Estimated by a model fitted to DFT

ML-predicted HSE06 predicts that N on O's site next to P on O's site in monoclinic HfO2 (P21/c) has a pairing energy for N_O′ + P_O• -> (N_O-P_O)× (isolated defects minus complex) of 1.36 eV.